Surrogate-model predictions

We ran ML-predicted r2SCAN+rVV10 on P63/mmc AlTi4N3(0001) on Pm-3m YbIn(100) and found that its W$_{sep}$ is 3.4 J m-2. We ran ML-predicted r2SCAN+rVV10 on P63/mmc ScTe(10-10) on Immm Sr2PdO3(001) (remark: this method failed a lab check: work of separation) and found that its W$_{sep}$ is 0.3 J m-2. When a Zn$_{2}$V$_{2}$O$_{7}$(021)/CuCl(110) stack is calculated with ML-predicted r2SCAN+rVV10, the W$_{sep}$ is 0.5 J m-2. When an YGe(111)/Nb$_{5}$Te$_{4}$(110) stack is calculated with ML-predicted r2SCAN+rVV10, the W$_{sep}$ is 1.1 J m-2. When R-3m KErTe2(0001) on P63/mmc WSe2(0001) is calculated with ML-predicted r2SCAN+rVV10, the W$_{sep}$ is 0.2 J m-2. When a Nb(111)/KTaO$_{3}$(110) stack is calculated with ML-predicted r2SCAN+rVV10 (remark: this method failed a lab check: work of separation), the W$_{sep}$ is 2 J m-2. When an YZn(100)/LaSn$_{3}$(111) stack is calculated with ML-predicted r2SCAN+rVV10, the W$_{sep}$ is 2.2 J m-2.